## KSiNbO5 (P-1)
ML-r2SCAN+rVV10 results
estimated smallest direct gap: 3.7 eV

## K2Li2BeP2 (R-3m)
ML-hybrid DFT (HSE06) results
estimated smallest direct gap: 2.5 eV

## CsIn2F7 (P-1)
ML-r2SCAN+rVV10 results
estimated smallest direct gap: 4.9 eV

## BaRaAgRhF9 (P-1)
ML-hybrid DFT (HSE06) results
estimated smallest direct gap: 1.7 eV

## MgGa2SnAs4 (I-4)
ML-r2SCAN+rVV10 results
estimated smallest direct gap: 0.9 eV

## Rb7AgPt3F16 (I4/m)
ML-hybrid DFT (HSE06) results
estimated smallest direct gap: 2.5 eV

## C8K11Cl2N3O4 (P-1)
ML-r2SCAN+rVV10 results
estimated smallest direct gap: 3.2 eV

## cobalt metasilicate (R-3)
ML-hybrid DFT (HSE06) results
estimated smallest direct gap: 4.5 eV

## Li5AlS4 (P21/m)
ML-hybrid DFT (HSE06) results
estimated smallest direct gap: 4.6 eV

## Ge3ReO8 (P2/m)
ML-DFT (r2SCAN) results
estimated smallest direct gap: 0.9 eV

## MgBeSe2 (Pna2_1)
ML-r2SCAN+rVV10 results
estimated smallest direct gap: 3.8 eV

## Bi3TeH21C14O (I-42m)
ML-r2SCAN+rVV10 results
estimated smallest direct gap: 2.5 eV

## Sb4OS5 (Pmn2_1)
ML-hybrid DFT (HSE06) results
estimated smallest direct gap: 1.7 eV

## Rb2KF3 (Immm)
ML-DFT (r2SCAN) results
estimated smallest direct gap: 6.6 eV

## BaCu4TiO(AsO4)4 (P42_12)
ML-DFT (r2SCAN) results
estimated smallest direct gap: 1.7 eV

## Fr3Y2Cl9 (P6_3/mmc)
ML-hybrid DFT (HSE06) results
estimated smallest direct gap: 6.0 eV

## SmNbO4 (C2/c)
ML-GW (G0W0 from r2SCAN) results
remark: 4f levels left out
estimated smallest direct gap: 5.9 eV

## In4Te3S3 (P3m1)
ML-hybrid DFT (HSE06) results
estimated smallest direct gap: 1.2 eV

## bismuth oxyiodide (P-3m1)
ML-r2SCAN+rVV10 results
estimated smallest direct gap: 2.0 eV

## Mg3Hf4Fe4Cu3Sb7 (R3)
ML-DFT (r2SCAN) results
estimated smallest direct gap: 0.6 eV

## Rb2SrP4O12 (P1)
ML-hybrid DFT (HSE06) results
estimated smallest direct gap: 7.3 eV

## tin sesquioxide (Pbca)
ML-hybrid DFT (HSE06) results
estimated smallest direct gap: 2.5 eV

## Fr3Fe2Cl7 (I4/mmm)
ML-hybrid DFT (HSE06) results
estimated smallest direct gap: 3.8 eV

## C4H9BaCl2N3O11 (P-1)
ML-hybrid DFT (HSE06) results
estimated smallest direct gap: 4.8 eV